Estimates, from a fitted model

compound | ML-estimated elastic constant C44 [GPa]
Pr$_{4}$BiLiO$_{8}$ 49.0
SiCu5B2 80
Bi$_{3}$Sb$_{5}$O$_{12}$ 29.2
LuYb$_{2}$ 22.2
Cu0.97Au0.03 75
FeCoNi0.2Cr0.8 130
CoAl$_{3}$Ho$_{2}$ 67
NiN 96
ScSe$_{2}$Ag 20.1
Rb$_{2}$SCl$_{6}$ 9.3
Sm2FeAl4Sn2 42.9
Pt$_{0.4}$Rh$_{0.6}$ 147
Mo$_{0.63}$W$_{0.37}$ 130
Ti$_{2}$Ho$_{2}$Se$_{7}$ 24.8
Cd$_{2}$Si 33.2
Ba$_{0.99}$Co$_{0.01}$ClF 20.3